a-HfSiO4 with a crystalline ZrTiN2 metal gate, with 7 O/nm² at the interface | ML-r2SCAN meta-GGA (remark: a learned potential made the glass; this method failed a lab check) | effective work function 5.13 eV
a-Al2O3 with a GaZr metal gate, with 4.5 O/nm² at the interface | ML-r2SCAN meta-GGA (remark: a learned potential made the glass; this method failed a lab check) | effective work function 4.05 eV
a-HfO2 with a Re3Si metal gate | ML-r2SCAN meta-GGA (remark: a learned potential made the glass; this method failed a lab check) | effective work function 4.14 eV
a-ZrO2 with a crystalline Os3Tc metal gate, with 2 O/nm² at the interface | ML-r2SCAN meta-GGA (remark: a learned potential made the glass; this method failed a lab check) | effective work function 4.63 eV
IrTa on amorphous SiO2 | ML-r2SCAN meta-GGA (remark: a learned potential made the glass; this method failed a lab check) | effective work function 4.18 eV
crystalline Mo3PbC4 on amorphous HfSiO4 | ML-r2SCAN meta-GGA (remark: a learned potential made the glass; this method failed a lab check) | effective work function 4.44 eV
Mo3Rh on amorphous HfSiO4 | ML-r2SCAN meta-GGA (remark: a learned potential made the glass; this method failed a lab check) | effective work function 4.29 eV
Ru3W on amorphous ZrO2 with 2 O/nm² between them | ML-r2SCAN meta-GGA (remark: a learned potential made the glass; this method failed a lab check) | effective work function 4.44 eV
a-ZrO2 with a largely disordered TcPb metal gate | ML-r2SCAN meta-GGA (remark: a learned potential made the glass; this method failed a lab check) | effective work function 4.13 eV
a-Al2O3 with a GaZn metal gate | ML-r2SCAN meta-GGA (remark: a learned potential made the glass; this method failed a lab check) | effective work function 3.88 eV
a-SiO2 with a Bi3Ba metal gate | ML-r2SCAN meta-GGA (remark: a learned potential made the glass; this method failed a lab check) | effective work function 3.18 eV
a-SiO2 with a La3Ir metal gate | ML-r2SCAN meta-GGA (remark: a learned potential made the glass; this method failed a lab check) | effective work function 3.02 eV
crystalline HfN on amorphous SiO2 | ML-r2SCAN meta-GGA (remark: a learned potential made the glass; this method failed a lab check) | effective work function 4.72 eV
a-HfO2 with a Ti3Hf metal gate, with 4.5 O/nm² at the interface | ML-r2SCAN meta-GGA (remark: a learned potential made the glass; this method failed a lab check) | effective work function 3.57 eV
a-HfSiO4 with a Ru3Ta metal gate | ML-r2SCAN meta-GGA (remark: a learned potential made the glass; this method failed a lab check) | effective work function 4.44 eV
a-SiO2 with a Ru3Ni metal gate | ML-r2SCAN meta-GGA (remark: a learned potential made the glass; this method failed a lab check) | effective work function 4.41 eV
a-HfO2 with a ReTi metal gate, with 7 O/nm² at the interface | ML-r2SCAN meta-GGA (remark: a learned potential made the glass; this method failed a lab check) | effective work function 4.02 eV
largely disordered Al3Mg on amorphous ZrO2 | ML-r2SCAN meta-GGA (remark: a learned potential made the glass; this method failed a lab check) | effective work function 3.55 eV
a-HfSiO4 with a CoTc metal gate | ML-r2SCAN meta-GGA (remark: a learned potential made the glass; this method failed a lab check) | effective work function 4.46 eV
PtTa on amorphous ZrO2 | ML-r2SCAN meta-GGA (remark: a learned potential made the glass; this method failed a lab check) | effective work function 4.14 eV
crystalline Ti3WC4 on amorphous ZrO2 with 4.5 O/nm² between them | ML-r2SCAN meta-GGA (remark: a learned potential made the glass; this method failed a lab check) | effective work function 3.74 eV
a-HfSiO4 with an In3Pt metal gate | ML-r2SCAN meta-GGA (remark: a learned potential made the glass; this method failed a lab check) | effective work function 4.23 eV
a-ZrO2 with an Au3Ag metal gate | ML-r2SCAN meta-GGA (remark: a learned potential made the glass; this method failed a lab check) | effective work function 4.54 eV
PtSc on amorphous HfO2 | ML-r2SCAN meta-GGA (remark: a learned potential made the glass; this method failed a lab check) | effective work function 3.55 eV
a-HfO2 with a HfMn metal gate | ML-r2SCAN meta-GGA (remark: a learned potential made the glass; this method failed a lab check) | effective work function 3.55 eV
a-HfO2 with a GaPb metal gate, with 7 O/nm² at the interface | ML-r2SCAN meta-GGA (remark: a learned potential made the glass; this method failed a lab check) | effective work function 4.62 eV
a-HfSiO4 with a crystalline Nb3Ca metal gate, with 4.5 O/nm² at the interface | ML-r2SCAN meta-GGA (remark: a learned potential made the glass; this method failed a lab check) | effective work function 3.75 eV
Ni3Ti on amorphous HfSiO4 | ML-r2SCAN meta-GGA (remark: a learned potential made the glass; this method failed a lab check) | effective work function 4.31 eV
a-HfO2 with a crystalline TaZrC2 metal gate | ML-r2SCAN meta-GGA (remark: a learned potential made the glass; this method failed a lab check) | effective work function 3.91 eV
a-SiO2 with a ScLu metal gate | ML-r2SCAN meta-GGA (remark: a learned potential made the glass; this method failed a lab check) | effective work function 3.29 eV
a-HfO2 with a crystalline VC metal gate | ML-r2SCAN meta-GGA (remark: a learned potential made the glass; this method failed a lab check) | effective work function 4.51 eV
a-HfO2 with an AlHf metal gate | ML-r2SCAN meta-GGA (remark: a learned potential made the glass; this method failed a lab check) | effective work function 3.56 eV